A fitted model's guesses for materials that may not exist

single-layer WSe2 in contact with TiN(110)
functional: ML-r2SCAN+rVV10
work of adhesion W_adh for rigid separation: 1.03 J m-2

MnFe2O5 (Pnnm), (101) surface, from the bulk band edges
functional: ML-HSE06
E_vac − E_VBM: 7.33 eV

Cs9BaCa2I5Br10 (Imma), (120) slab, from the bulk band edges
functional: ML-r2SCAN+U+rVV10
E_vac − E_VBM: 5.76 eV

single-layer arsenene in contact with Bi(0001)
functional: ML-r2SCAN+rVV10
work of adhesion W_adh for rigid separation: 0.30 J m-2

Mn11Fe4 (Fm-3m)
functional: ML-r2SCAN
predicted bandgap energy: 0.00 eV

CaSr4Au2O8 (I4/mmm), Ca on the Au site (Ca_Au)
functional: ML-r2SCAN with HSE06 band edges
remark: further charges may be stable
(0/1-) charge transition level above the VBM: 1.05 eV

NdRu2GeC (Cmcm)
functional: ML-r2SCAN
remark: 4f levels left out
predicted bandgap energy: 0.00 eV

AlO(NO3) (Pcca)
functional: ML-r2SCAN
remark: without LO-TO splitting
highest phonon wavenumber at q = 0 (without LO–TO splitting): 1643 cm-1

PdSn/SiGe(110) stack
functional: ML-r2SCAN
interface energy: 0.73 J m-2

Pb(001) on BaF2(110) (fluorite structure)
functional: ML-r2SCAN+rVV10
remark: this method failed a lab check
ideal work of separation: 0.23 J m-2

Al0.25Ga0.75P/GaAs0.375P0.625 heterojunction, coherently strained to (001)-oriented AlAs
functional: ML-HSE06+SOC
remark: this method failed a lab check
valence-band offset (Al0.25Ga0.75P minus GaAs0.375P0.625): -0.26 eV

Ta6V3Cu4B4Pb9O37 (P21/c)
functional: ML-r2SCAN+U and HSE06
static dielectric constant κ: 29.1

In0.5Ga0.5As/In0.3125Al0.6875As0.875P0.125 heterojunction, coherently strained to (001)-oriented InP
functional: ML-HSE06+SOC
remark: this method failed a lab check
conduction-band offset (In0.3125Al0.6875As0.875P0.125 minus In0.5Ga0.5As): 0.79 eV

CaThN2 (R-3m), (10-14) surface
functional: ML-r2SCAN
E_vac − E_VBM: 3.00 eV

Sr2BaW9 (R-3m)
functional: ML-r2SCAN
shear modulus μ: 41.6 GPa

AgPdMg28Al2O32 (Cmmm)
functional: ML-r2SCANh
predicted bandgap energy: 1.56 eV

Mg3MoO6 (P2_1/c)
functional: ML-r2SCAN
remark: without LO-TO splitting
highest phonon wavenumber at q = 0 (without LO–TO splitting): 816 cm-1

amorphous La53Hf47 oxynitride with 10% N
functional: ML-r2SCAN+rVV10
remark: a learned potential made the glass
formation energy E_f: -3.54 eV per atom

CoPt2Mg (Cmmm), (010) slab
functional: an ML model of the study of adsorption in HSE06+D4 (starting from r2SCAN's structures)
adsorption energy E_ads of OH calculated using HSE06 with the D4 dispersion correction: -0.55 eV

BeCdSi2P4 (I-4)
functional: ML-r2SCAN
incompressibility: 89 GPa

Zn0.375Cd0.625Se/In0.375Al0.625As heterojunction, coherently strained to (001)-oriented InAs0.75P0.25
functional: ML-HSE06+SOC
remark: this method failed a lab check
conduction-band offset (In0.375Al0.625As minus Zn0.375Cd0.625Se): 0.46 eV

Pt(001) on CeO2(111) (fluorite structure)
functional: ML-r2SCAN+rVV10 with HSE06 band edges
n-type barrier height: 0.96 eV

YAgSn (P6_3mc)
functional: ML-HSE06
predicted bandgap energy: 0.00 eV

Ga(010)/ThO2(110) (fluorite type) interface
functional: ML-r2SCAN+rVV10 with HSE06 band edges
n-type barrier height: 2.69 eV